Calculated results with some random noise added

## diamond, Al on the C sublattice next to the Sn-on-C substitution
approximate HSE06 results
defect-pair binding energy for Al_C(+1) + Sn_C(0) → Al_C–Sn_C(+1): 4.03 eV

## wurtzite GaN, Sc-on-Ga substitution and interstitial Ga side by side
approximate HSE06 results
remark: Sc_Ga–Ga_i(+3) has rearranged away from the named sites
complex binding energy with E_F at the valence band's top: 1.64 eV

## Cu2O (Pn-3m), complex of substitutional Mg on the Cu sublattice and a H interstitial
approximate HSE06 results
remark: the host may rearrange around Mg_Cu–H_i(0)
Fermi-level-dependent binding energy at mid-gap: 1.59 eV

## 2H-AlN, titanium in place of one aluminum atom paired with an yttrium atom occupying an aluminum site
approximate HSE06 results
binding energy (positive if they attract) (Ti_Al(0) + Y_Al(0) → Ti_Al–Y_Al(0)): -0.05 eV

## HfZrO4 (Pc), nearest-neighbour configuration of one Y atom in place of a host Zr atom and substitutional Y on the Zr site, an ordered alloy
approximate HSE06 results
energy released by the reaction Y_Zr(-1) + Y_Zr(-1) → Y_Zr–Y_Zr(-2): -0.27 eV

## ZrSiO4 (I41/amd), Y atom occupying a Zr site beside Y replacing a Zr atom
approximate HSE06 results
binding energy (positive if they attract) (Fermi level at the host's own trapped electron's level): -0.7 eV

## wurtzite ZnO (P63mc), nearest-neighbor pair of F in place of one O atom and substitutional Cl on the O sublattice
approximate HSE06 results
Fermi-level-dependent binding energy at the valence band's top: -0.6 eV

## hexagonal La2O3, single N atom replacing O immediately neighbouring the N_O substitutional defect
approximate HSE06 results
remark: N_O–N_O(+4) may not be converged; the host may rearrange around N_O(+2); a level of N_O–N_O may be missing
charge-conserving binding energy for N_O(+2) + N_O(+2) → N_O–N_O(+4): 3.71 eV

## zinc-blende GaAs, As vacancy beside substitutional Sn on the Ga sublattice
approximate HSE06 results
remark: Sn_Ga–v_As(-1) can rearrange into a lower defect; Sn_Ga–v_As can rearrange into a lower defect; v_As can rearrange into a lower defect
energy lowering upon pairing, Sn_Ga(+1) + v_As(-1) + e⁻ → Sn_Ga–v_As(-1): 1.38 eV

## 4H-SiC, Be on Si's site next to Cl on C's site
approximate HSE06 results
binding energy (positive if they attract) (Be_Si(-2) + Cl_C(+2) → Be_Si–Cl_C(0)): 3.5 eV

## h-BN (P63/mmc), Al atom occupying a B site paired with Al in place of one B atom
approximate HSE06 results
remark: Al_B–Al_B(-1) has rearranged away from the named sites
defect-pair binding energy for Al_B(-1) + Al_B(0) → Al_B–Al_B(-1): 1.29 eV

## 2H-MoS2 (P63/mmc), substitutional selenium on the sulfur sublattice beside fluorine replacing a sulfur atom
approximate HSE06 results
remark: F_S–Se_S(0) has its parts in two layers
binding energy (Fermi level at mid-gap): 0.25 eV

## diamond cubic Si (Fd-3m), Sb_Si-C_i complex
approximate HSE06 results
binding energy (positive if they attract) (Sb_Si(+1) + C_i(+1) → Sb_Si–C_i(+2)): 0.1 eV

## beta-Ga2O3, Li at a site normally held by Ga next to an extra H atom between lattice sites
approximate HSE06 results
binding energy (positive if they attract) (Li_Ga(-2) + H_i(+1) → Li_Ga–H_i(-1)): 0.9 eV

## alpha-SnO (P4/nmm), F_O-N_O complex
approximate HSE06 results
neutral-state association energy: 1 eV

## α-quartz SiO2, interstitial H with the C-on-O substitution as its nearest neighbour
approximate HSE06 results
pair binding energy (C_O(-1) + H_i(+1) → C_O–H_i(0)): 4.57 eV

## monoclinic ZrO2, complex of N substituting for O and N occupying one O site at nearest-neighbour separation
approximate HSE06 results
defect-pair binding energy for N_O(+2) + N_O(+2) → N_O–N_O(+4): 3.5 eV

## zircon-type HfSiO4, 1NN complex of one Al atom in place of a host Si atom with the F_O substitutional defect
approximate HSE06 results
binding energy in the neutral charge state: 6.7 eV

## germanium, B_Ge-C_Ge pair
approximate HSE06 results
binding energy with the Fermi level at the valence band's top: 0.12 eV

## bulk 2H-WS2, C_S-Re_W complex
approximate HSE06 results
remark: the donor level of Re_W is probably too deep
reaction energy gain for C_S(-1) + Re_W(+1) → C_S–Re_W(0): 0.79 eV

## monoclinic HfO2, Mg on Hf's site next to Sr on Hf's site
approximate HSE06 results
remark: the host may rearrange around Mg_Hf–Sr_Hf(-2)
binding energy (positive if they attract) (Mg_Hf(0) + Sr_Hf(-2) → Mg_Hf–Sr_Hf(-2)): 1.52 eV

## zinc-blende ZnS, Al_Zn-Al_Zn pair
approximate HSE06 results
binding energy with the Fermi level at mid-gap: -0.49 eV

## bixbyite In2O3, extra F atom between lattice sites with the F_i defect as its nearest neighbour
approximate HSE06 results
remark: F_i–F_i can rearrange into a lower defect; F_i can rearrange into a lower defect
complex binding energy with E_F at the conduction band's bottom: -0.33 eV

## Si2N2O (Cmc21), C atom occupying a N site next to C at a N site
approximate HSE06 results
binding energy (attraction positive) for C_N(-1) + C_N(-1) → C_N–C_N(-2): -0.84 eV